compound  space group  functional  result
ordered Hf₀.₅Zr₁.₅N  #38  ML-r2SCAN+rVV10  formation energy -1.41 eV per atom
AgMgF6  P-31c  ML-r²SCAN  predicted band gap 0.54 eV